Machine-learning estimates for known or invented materials (not calculations).

We ran ML-r²SCAN on amorphous Mg53Si47 oxynitride with 45% N (remark: a learned potential made the glass) and found that its total dielectric constant (electronic + ionic) is 9.3.
When amorphous In54Mg21Ga15W10 oxide is calculated with ML-r²SCAN (remark: a learned potential made the glass), the total dielectric constant (electronic + ionic) is 15.2.